Predictions of a model fitted to DFT for possibly hypothetical materials:

## Ga25.7Li20Si1.9O52.4 glass
ML-r²SCAN with HSE06's shift results
remark: a learned potential made the glass; this method failed a lab check
predicted E_g (Tauc): 3.8 eV

## Al29.4Ba14.7Si3.3O26.8N25.8 glass
ML-r²SCAN with HSE06's shift results
remark: a learned potential made the glass; this method failed a lab check
predicted E_g (Tauc): 3.5 eV

## Ba19.4Si17B4O59.5 glass
ML-r²SCAN with HSE06's shift results
remark: a learned potential made the glass; this method failed a lab check
predicted E_g (Tauc): 5.8 eV

## amorphous Ge25Si15In9Se51
ML-r²SCAN with HSE06's shift results
remark: a learned potential made the glass; this method failed a lab check
predicted E_g (Tauc): 1.0 eV

## amorphous Si77B23 oxynitride with 16% N
ML-r²SCAN with HSE06's shift results
remark: a learned potential made the glass; this method failed a lab check
predicted E_g (Tauc): 6.0 eV

## amorphous Sn20As11Se69
ML-r²SCAN with HSE06's shift results
remark: a learned potential made the glass; this method failed a lab check
predicted E_g (Tauc): 1.3 eV

## amorphous B50Y31P19 oxide
ML-r²SCAN with HSE06's shift results
remark: a learned potential made the glass; this method failed a lab check
predicted E_g (Tauc): 6.9 eV

## Al23.5Ti13.8O62.8 glass
ML-r²SCAN with HSE06's shift results
remark: a learned potential made the glass; this method failed a lab check
predicted E_g (Tauc): 4.3 eV

## germanium-antimony-selenium-sulfur glass (19 at.% Ge, 14 at.% Sb, 17 at.% Se and 50 at.% S)
ML-r²SCAN with HSE06's shift results
remark: a learned potential made the glass; this method failed a lab check
predicted E_g (Tauc): 2.1 eV

## Si30.1Ca3.5Sr1.4O65 glass
ML-r²SCAN with HSE06's shift results
remark: a learned potential made the glass; this method failed a lab check
predicted E_g (Tauc): 7.0 eV

## amorphous Sn43In31Hf16Au10 oxide
ML-r²SCAN with HSE06's shift results
remark: a learned potential made the glass; this method failed a lab check
predicted E_g (Tauc): 2.7 eV

## silver-silicon-selenium-sulfur glass (43 at.% Ag, 7 at.% Si, 47 at.% Se and 3 at.% S)
ML-r²SCAN with HSE06's shift results
remark: a learned potential made the glass; this method failed a lab check
predicted E_g (Tauc): 1.1 eV

## Te13.6Si12.6Nb6.1O67.7 glass
ML-r²SCAN with HSE06's shift results
remark: a learned potential made the glass; this method failed a lab check
predicted E_g (Tauc): 3.9 eV

## Sn16.7Ga12.9W4.4O66 glass
ML-r²SCAN with HSE06's shift results
remark: a learned potential made the glass; this method failed a lab check
predicted E_g (Tauc): 3.3 eV

## amorphous Nb63Ge18La19 oxide
ML-r²SCAN with HSE06's shift results
remark: a learned potential made the glass; this method failed a lab check
predicted E_g (Tauc): 4.4 eV

## amorphous As54Ge40Al6 oxide
ML-r²SCAN with HSE06's shift results
remark: a learned potential made the glass; this method failed a lab check
predicted E_g (Tauc): 4.5 eV

## Hf13.6Si9.4Nb5.2Ti4.2O67.5 glass
ML-r²SCAN with HSE06's shift results
remark: a learned potential made the glass; this method failed a lab check
predicted E_g (Tauc): 4.4 eV

## amorphous La86Al14 oxide
ML-r²SCAN with HSE06's shift results
remark: a learned potential made the glass; this method failed a lab check
predicted E_g (Tauc): 5.0 eV

## amorphous Hf58Al23La19 oxide
ML-r²SCAN with HSE06's shift results
remark: a learned potential made the glass; this method failed a lab check
predicted E_g (Tauc): 5.6 eV

## Ti19Sr12.2W4.7O64.2 glass
ML-r²SCAN with HSE06's shift results
remark: a learned potential made the glass; this method failed a lab check
predicted E_g (Tauc): 4.3 eV

## aluminum-silicon-tellurium-sulfur glass (9 at.% Al, 19 at.% Si, 32 at.% Te and 40 at.% S)
ML-r²SCAN with HSE06's shift results
remark: a learned potential made the glass; this method failed a lab check
predicted E_g (Tauc): 1.2 eV

## amorphous Ti59Si34Al7 oxide
ML-r²SCAN with HSE06's shift results
remark: a learned potential made the glass; this method failed a lab check
predicted E_g (Tauc): 4.3 eV

## Al20.7Si10Ba9.2O60.2 glass
ML-r²SCAN with HSE06's shift results
remark: a learned potential made the glass; this method failed a lab check
predicted E_g (Tauc): 5.9 eV

## amorphous Ga70Si25Sc5 oxide
ML-r²SCAN with HSE06's shift results
remark: a learned potential made the glass; this method failed a lab check
predicted E_g (Tauc): 4.1 eV